Approximate values from a learned model (not calculations):

[ML-HSE06] PbRbCO3 in C2/m: estimated band gap = 3.80 eV
[ML-r²SCAN] MoCu3Tb4O12 in P21/m: electron effective mass m* = 4.8 m_e
[ML-r²SCAN] CrMnTi2 in Pbam: shear modulus = 55 GPa
[an ML model of the study of adsorption in HSE06 (starting from r2SCAN's structures)] HgHf2N(0001) slab in P63/mmc: sulfur adsorption energy calculated with the HSE06 hybrid functional = -3.78 eV